{"compound": "monoclinic AlNb28TiZr2", "space_group": "P2/m", "method": "ML-GGA-PBEsol", "shear modulus [GPa]": 31}
{"compound": "trigonal TiMoCrSe2S", "space_group": "P3m1", "method": "ML-r2SCAN+rVV10", "shear modulus [GPa]": 50}